# Properties predicted by machine learning for known or invented materials (not calculations)

Crystal; Symmetry; Theory; Remark; Result
MgY10O16; R3m, #160; ML-DFT-r2SCAN; -; ΔH_f -3.74 eV/atom
non-crystalline Ge–Se–S (29 at.% Ge, 38 at.% Se and 33 at.% S); -; ML-DFT-r2SCAN; a learned potential made the glass; static k value 6.63